monoclinic O₁₁Pa₄Rb₂ (C2/m) / ML-r2SCAN + SOC / valence-band spin splitting: 0.00 meV
tetragonal As₂AuRhSr (P4/nmm) / ML-DFT-r2SCAN / interband part of Im ε(ω) at a photon energy of 1 eV: 27.2